Values estimated by a neural network for materials that may not exist (not calculations):

formula & symmetry & method & result \\
\hline
AlVF$_6$ & Fm-3m & ML-r²SCAN+U & VB1–VB2 splitting in the spin channel of the VBM 0.014 eV \\
BaYSe$_2$F & P4/mmm & ML-r²SCAN shifted to the HSE06 gap & direct-transition absorption onset at α = 10 × 10⁴ cm⁻¹ 3.41 eV \\